Estimated by a model fitted to DFT

monoclinic Ir4Si5(001)/trigonal PtTe2(0001) interface; ML-estimated r2SCAN+rVV10; work of separation 1.1 J/m²
I4/mcm V5Si3(101) on Pm-3m PrCd(111); ML-estimated r2SCAN+rVV10; work of separation 2.86 J/m²
trigonal Ac2O3(0001)/orthorhombic Cs2Se3(110) interface; ML-estimated r2SCAN+rVV10; work of separation 0.92 J/m²
Pnma HfSi(001) on P63/mcm Ti5Si3(10-10); ML-estimated r2SCAN+rVV10; work of separation 3.22 J/m²